Estimates, from a fitted model

For each compound: ML-estimated static dielectric constant; ML-estimated shear modulus [GPa]
Tb2BaO4 [Pnma]: 18.9 61
P2Pb2O5: 21.6 21.1
TaZnAgO4: 16.9 37.7
SrZrCdGe5O14: 11.3 39.5
K2Mn2In3F15: 7.1 22.8
LaTiTaS6: 42.1 27.5
Sr4Nb3TlTeO16: 24.2 55
Nd2SnO5: 16.5 62
HgZr0.6Ti0.4O3: 54 46.8
Li3Ba2NbN4: 18.3 40.0
AlCr2AgTe5: 14.7 18.0
AsO4RbSr: 9.6 29.2
BaGe(SiSe3)3: 10.3 14.7
Sr2GdTaO6: 28.4 71
Pb2NiS2Cl2: 27.7 17.3
Ba2La0.6Tb0.4NbCe0.018O6.036: 44.1 56
NI3: 6.6 5.3
Al0.88B0.12N: 9.7 130
K0.9Rb2.1P [P63/mmc]: 11.8 6.5
SmNb0.02V0.98O4: 11.6 48.2
LuTiNbO6: 24.4 74
SrClBr: 8.2 15.4
SmCNbO6: 18.2 47.2
K2Sb4O11 [C2/m]: 9.1 48.5
CaGeSnO5: 14.6 53
RbNdS2O8: 9.0 25.7
Ca2YVO6 [I4/m]: 17.0 60
Ba1.92Nd0.04Ce0.034Sm0.006ZnGe2O7: 9.0 36.2
La2MoCaO6: 21.2 57
Hf3ZrO8: 21.4 103
Er2CdS2O8: 9.7 34.6
La2GaPS6: 14.3 25.3